Source of all values: a machine-learned model estimating the named method's output, not calculations or measurements. Some random noise has been added.

Evaluating the binding energy for neutral pair from neutral constituents (positive if bound) for the Pd_{Sn}–N_{O} center in α-SnO with ML-estimated HSE06 hybrid DFT gives 0.2 eV.
ML-estimated HSE06 hybrid DFT puts the binding energy (positive if they attract) (between neutral defects) for the hafnium-sulfur pair (Hf_{i}–S_{i}) in tetragonal GeO2 at about 1.94 eV.
If ML-estimated HSE06 hybrid DFT is used for La on W's site next to interstitial Li in 2H-WSe2 (P63/mmc), the resulting E_bind (neutral defects, isolated defects minus complex) is about 1.58 eV.
Note that the ML-estimated HSE06 hybrid DFT binding energy (positive if they attract) (between neutral defects) for a bismuth-for-oxygen substitution next to a niobium-for-yttrium substitution in cubic yttrium oxide is 3.8 eV.
This section concerns the Zn-As pair (Zn_i–As_Ga) in zinc-blende GaSb (F-43m), whose pairing energy (neutral defects, energy cost of separating the pair) in ML-estimated HSE06 hybrid DFT is 1.5 eV.
The ML-estimated HSE06 hybrid DFT value of the binding energy (positive if they attract) (between neutral defects) for Te replacing S complexed with Ge replacing Zn in zinc-blende ZnS (F-43m) is 0.7 eV.
In the ML-estimated HSE06 hybrid DFT description of a vacancy of O next to interstitial Mo in hexagonal La2O3 (P-3m1), the Eb for neutral pair from neutral constituents (> 0 is attractive) is 1.2 eV.
[ML-estimated HSE06 hybrid DFT] The pairing energy (neutral pair from neutral constituents, energy released on pairing) for the ruthenium-strontium pair (Ruᵢ–Sr_Al) in zinc-blende aluminum arsenide is 2.12 eV.
The ML-estimated HSE06 hybrid DFT result for the binding energy (energy released when two neutral defects form a neutral pair) of an added Cl atom on top of the layer and a single Se atom replacing S in adjacent positions in the single-layer WS2 lattice is about 0.7 eV.
With the ML-estimated HSE06 hybrid DFT functional, the binding energy (positive if they attract) (between neutral defects) for Al$_{\mathrm{i}}$-H$_{\mathrm{O}}$ in cubic Sc$_{2}$O$_{3}$ works out to about 1.4 eV.
For a complex of substitutional sulfur on the oxygen site and substitutional arsenic on the oxygen site in rutile TiO2, the binding energy Eb for neutral pair from neutral constituents (energy cost of separating the pair) expected from ML-estimated HSE06 hybrid DFT is about 0.8 eV.
